At the ML-r2SCAN with hybrid band edges level, an a-Hf₂Y₂O₇ gate dielectric on InGaP₂ (remark: a learned potential made the glass; this method failed a lab check) shows an electron injection barrier of 1.94 eV.

According to ML-r2SCAN with hybrid band edges, amorphous Lu0.6Si0.4O1.7 on 4H-SiC (remark: a learned potential made the glass; this method failed a lab check) has an electron injection barrier of 1.29 eV.

At the ML-r2SCAN with hybrid band edges level, an a-Ta₀.₉Sm₀.₁O₂.₄ gate dielectric on GaN (remark: a learned potential made the glass; this method failed a lab check; 4f levels left out) shows an electron injection barrier of 1.34 eV.

According to ML-r2SCAN with hybrid band edges, amorphous Si0.8Hf0.2O1.22N0.52 on monolayer MoS2 (remark: a learned potential made the glass; this method failed a lab check) has an electron injection barrier of 2.39 eV.